Approximate values from a learned model for known or invented materials (not first-principles results)

amorphous 70.5SnO<sub>2</sub>–13.6Ga<sub>2</sub>O<sub>3</sub>–15.9SiO<sub>2</sub> (mol%)
functional: ML-r2SCAN+rVV10
remark: a learned potential made the glass
material density: 5.72 g/cc

amorphous 52.7In<sub>2</sub>O<sub>3</sub>–47.3MgO (mol%)
functional: ML-r2SCAN+rVV10
remark: a learned potential made the glass
material density: 5.99 g/cc

amorphous 77La<sub>2</sub>O<sub>3</sub>–23HfO<sub>2</sub> (mol%)
functional: ML-r2SCAN+rVV10
remark: a learned potential made the glass
material density: 6.63 g/cc

a-Al<sub>0.52</sub>Hf<sub>0.48</sub>O<sub>1.202</sub>N<sub>0.359</sub>
functional: ML-r2SCAN+rVV10
remark: a learned potential made the glass
material density: 6.84 g/cc

amorphous Hf74Ta16Si10 oxide
functional: ML-r2SCAN+rVV10
remark: a learned potential made the glass
material density: 8.49 g/cc

a-Ge<sub>34</sub>Te<sub>30</sub>Si<sub>36</sub>
functional: ML-r2SCAN+rVV10
remark: a learned potential made the glass
material density: 4.51 g/cc

Ni<sub>74</sub>Ta<sub>26</sub> metallic glass
functional: ML-r²SCAN
remark: a learned potential made the glass
material density: 12.15 g/cc

amorphous Fe95La5 oxide
functional: ML-r2SCAN+rVV10
remark: a learned potential made the glass
material density: 5.31 g/cc